compound; space group; system; theory; remark; result
amorphous Zr0.9Sc0.1O1.95 on GaP; -; -; ML-r2SCAN with hybrid band edges; "a learned potential made the glass; this method failed a lab check"; conduction band discontinuity (barrier for electrons) 0.97 eV
As₂Mg₂Sr; #164; lithium on the magnesium site; ML-r2SCAN+rVV10 with HSE06 band edges; further charges may be stable; (−1/0) level relative to the valence band maximum 0.06 eV
solid solution of palladium in rhodium at a temperature of 900 K; -; -; ML-r2SCAN; -; Gibbs free energy of grain boundary segregation -0.24 eV
Rb2LiPO4; P21/m; -; ML-r2SCAN; -; hole effective mass 7.1 m₀